Wherever a method is named below, the value is a machine-learned estimate of what it would give, not a calculation or measurement. Some random noise has been added.

For the pair binding energy (neutral pair from neutral constituents, > 0 is attractive) for a lanthanum dopant on a germanium site neighboring a germanium vacancy defect in α-quartz GeO₂, the estimated DFT-HSE06 value is 3.9 eV.
Estimated DFT-HSE06 puts the binding energy Eb (energy released on pairing) for neutral pair from neutral constituents for the (C_N + Co_i) complex in hexagonal BN at 4.3 eV.
What does estimated DFT-HSE06 give for the pair binding energy (neutral charge states, negative if unbound) of the nearest-neighbour pair of a single Si atom replacing Se and one Ni atom adsorbed on the sheet in tungsten diselenide monolayer? 2.5 eV.
This section concerns a F–Al defect pair (F_{i}–Al_{i}) in zircon-type HfSiO4, whose pair binding energy (positive if bound) for neutral pair from neutral constituents in estimated DFT-HSE06 is 6.5 eV.
The value we adopt for the estimated DFT-HSE06 binding energy (positive if they attract) (between neutral defects) of a pair made of gold incorporated on the hafnium sublattice and rhenium incorporated on the hafnium sublattice in monoclinic HfO₂ is 1.9 eV.
The estimated DFT-HSE06 prediction for the binding energy (neutral pair from neutral constituents, > 0 is attractive) of Pt on Si's site next to Te on O's site in α-quartz SiO2 (P3221) is 2.9 eV.
Estimated binding energy of the complex (neutral defects, > 0 is attractive) for the Mn-F pair (Mnᵢ–F_Te) in ZnTe (estimated DFT-HSE06): 0.9 eV.
Q: What is the estimated DFT-HSE06 pairing energy (neutral defects, positive = bound) for a complex of a Nb-on-Al substitution and a Co interstitial (Nb_Al–Co_i) in 2H-AlN? A: 0.7 eV.
Entry for an In-for-Ca substitution complexed with the Li interstitial (In_Ca–Li_i) in cubic CaF2: estimated DFT-HSE06 binding energy (positive if they attract) (between neutral defects) = 1.20 eV.
Estimated DFT-HSE06 | Ca on Ga's site next to interstitial Cu in wurtzite GaN (P63mc) | binding energy of the complex for neutral pair from neutral constituents (energy released on pairing) | 3.1 eV
The estimated DFT-HSE06 prediction for the binding energy (positive if they attract) (between neutral defects) of the (N(i)–Nb(W)) defect complex in 2H-WSe2 (P63/mmc, #194) is about 0.9 eV.
Estimated DFT-HSE06 | a boron vacancy defect complexed with a chlorine-on-arsenic substitution in zinc-blende BAs | pair binding energy for neutral pair from neutral constituents (positive if bound) | 2.8 eV
Result for interstitial Pd adjacent to Ru on the Ge site (Pd_i–Ru_Ge) in tetragonal germanium dioxide, estimated DFT-HSE06 level, binding energy Eb for neutral pair from neutral constituents (positive = bound): 3.0 eV.
